{"formula": "Na4BiO7", "sg": "P21", "case": "at 300 K", "xc": "ML-r2SCAN meta-GGA", "c-axis phonon thermal conductivity kph [W m-1 K-1]": 1.3}
{"formula": "Ga1 O20 Sr6 V5", "sg": "I-4c2", "case": "absolute temperature 300 K", "xc": "ML-r2SCAN meta-GGA", "c-axis phonon thermal conductivity kph [W m-1 K-1]": 1.0}
{"formula": "YFeO3 (yttrium iron oxide)", "sg": "Pnma", "case": "absolute temperature 300 K", "xc": "ML-r2SCAN meta-GGA", "c-axis phonon thermal conductivity kph [W m-1 K-1]": 6}
{"formula": "Ba3 Ho2 Ni2 O10 Pt1", "sg": "C2/m", "case": "absolute temperature 300 K", "xc": "ML-r2SCAN meta-GGA", "c-axis phonon thermal conductivity kph [W m-1 K-1]": 3.1}
{"formula": "Co1 Nb1 O8 Sc1 Ta1", "sg": "R3", "case": "absolute temperature 300 K", "xc": "ML-r2SCAN meta-GGA", "c-axis phonon thermal conductivity kph [W m-1 K-1]": 7}
{"formula": "Ge2 O6 Sb1 Y1", "sg": "C2/c", "case": "absolute temperature 300 K", "xc": "ML-r2SCAN meta-GGA", "c-axis phonon thermal conductivity kph [W m-1 K-1]": 4}
{"formula": "Na7LiEr8S16", "sg": "P21/c", "case": "at 300 K", "xc": "ML-r2SCAN meta-GGA", "c-axis phonon thermal conductivity kph [W m-1 K-1]": 1.7}
{"formula": "MnTiSiO6", "sg": "P42nm", "case": "at 300 K", "xc": "ML-r2SCAN+U", "c-axis phonon thermal conductivity kph [W m-1 K-1]": 21}
{"formula": "KTmS2 (potassium thulium sulfide)", "sg": "R-3m", "case": "absolute temperature 300 K", "xc": "ML-r2SCAN+rVV10", "c-axis phonon thermal conductivity kph [W m-1 K-1]": 3.2}
{"formula": "Y2SiF2", "sg": "P-3m1", "case": "at 300 K", "xc": "ML-r2SCAN+rVV10", "c-axis phonon thermal conductivity kph [W m-1 K-1]": 4}
{"formula": "Gd3 I1 Se8 Si2", "sg": "C2/c", "case": "absolute temperature 300 K", "xc": "ML-r2SCAN meta-GGA", "c-axis phonon thermal conductivity kph [W m-1 K-1]": 0.6}
{"formula": "Al4 La8 O3 S21 Y4", "sg": "R3", "case": "absolute temperature 300 K", "xc": "ML-r2SCAN meta-GGA", "c-axis phonon thermal conductivity kph [W m-1 K-1]": 1.1}
{"formula": "MgBa2F6 (magnesium barium fluoride)", "sg": "P4_2/mnm", "case": "absolute temperature 300 K", "xc": "ML-r2SCAN meta-GGA", "c-axis phonon thermal conductivity kph [W m-1 K-1]": 1.9}
{"formula": "Be7 Hg3 Se7 Te3", "sg": "R3m", "case": "absolute temperature 300 K", "xc": "ML-r2SCAN+rVV10", "c-axis phonon thermal conductivity kph [W m-1 K-1]": 1.0}
{"formula": "Al1 Na1 O4 Si1", "sg": "Pnma", "case": "absolute temperature 300 K", "xc": "ML-r2SCAN meta-GGA", "c-axis phonon thermal conductivity kph [W m-1 K-1]": 10}
{"formula": "LiCu2TaS4 (lithium copper tantalum sulfide)", "sg": "P-42m", "case": "absolute temperature 300 K", "xc": "ML-r2SCAN meta-GGA", "c-axis phonon thermal conductivity kph [W m-1 K-1]": 2.8}
{"formula": "Mg1 O4 Se1", "sg": "Pmn2_1", "case": "absolute temperature 300 K", "xc": "ML-r2SCAN+U", "c-axis phonon thermal conductivity kph [W m-1 K-1]": 5}
{"formula": "Co1 Cs3 O8 Zn1", "sg": "Fmm2", "case": "absolute temperature 300 K", "xc": "ML-r2SCAN meta-GGA", "c-axis phonon thermal conductivity kph [W m-1 K-1]": 0.8}
{"formula": "Sr2Nd3LuO8 (strontium neodymium lutetium oxide)", "sg": "P-1", "case": "absolute temperature 300 K", "xc": "ML-r2SCAN meta-GGA", "c-axis phonon thermal conductivity kph [W m-1 K-1]": 3.4}
{"formula": "Lu3Al4Si2Bi3Te5", "sg": "R3", "case": "at 300 K", "xc": "ML-r2SCAN+rVV10", "c-axis phonon thermal conductivity kph [W m-1 K-1]": 2.5}
{"formula": "MgAl2Si2O8", "sg": "P4/nbm", "case": "at 300 K", "xc": "ML-r2SCAN meta-GGA", "c-axis phonon thermal conductivity kph [W m-1 K-1]": 7}
{"formula": "Br1 Gd3 S8 Si2", "sg": "C2/c", "case": "absolute temperature 300 K", "xc": "ML-r2SCAN meta-GGA", "c-axis phonon thermal conductivity kph [W m-1 K-1]": 0.8}
{"formula": "Li2CaCeS4", "sg": "P2/m", "case": "at 300 K", "xc": "ML-r2SCAN meta-GGA", "c-axis phonon thermal conductivity kph [W m-1 K-1]": 1.5}
{"formula": "Ge4 O24 Pb3 Ti2 Zr3", "sg": "C2/m", "case": "absolute temperature 300 K", "xc": "ML-r2SCAN meta-GGA", "c-axis phonon thermal conductivity kph [W m-1 K-1]": 4}